Estimates from a network trained on simulations for real and hypothetical materials

Formula, Space group, Case, Theory, Remark, Result
rhombohedral HgCdSeS, #160, F on the S site, ML-r2SCAN+rVV10 with HSE06 band edges, further charges may be stable, E(0/+1) - E_VBM 0.66 eV
rhombohedral Sr16MoGe16Ir15, #146, -, ML-r²SCAN, -, heat of formation -0.65 eV per atom